Neither calculated nor measured, every value below is a machine-learned model's estimate of what the named method would find. Some random noise has been added.

Density functional theory with ML-predicted HSE06 puts the defect-defect binding energy for an added Pd atom on top of the layer paired with one Mn atom adsorbed on the sheet at nearest-neighbour distance in monolayer MoSe2 (remark: all defects neutral) at 1.0 eV.
The neutral binding energy (referenced to the two isolated neutral defects, positive if pairing is favoured) that ML-predicted HSE06 assigns to the first-neighbour pair formed by As occupying one Al site and Zn on the La sublattice in LaAlO3 is about 4.6 eV.
Checked the ML-predicted HSE06 binding energy (drop in energy from two distant neutral defects to one neutral pair) for the nearest-neighbour configuration of the Ti interstitial and the Fe_i defect in orthorhombic Si2N2O and got about 3.1 eV.
ML-predicted HSE06 neutral complex binding energy for the Co interstitial and Ge substituting for Ga side by side in Ga2O3: 0.42 eV.
